ML-r²SCAN and r²SCAN+rVV10 predicts that ZnErCsTe$_{3}$ (Cmcm, no. 63) has an electronic part of the relative permittivity (ε$_{el}$) of 6.11. ML-r²SCAN+rVV10 gives amorphous Ga27Si20S26Se27 (remark: a learned potential made the glass) a ΔE$_{form}$ of -0.45 eV per atom.